ML estimates for known or invented materials (not first-principles results):

ML-r²SCAN gives Be in the Rh matrix (T = 800 K) a ΔG$_{seg}$ at grain boundaries of -0.58 eV.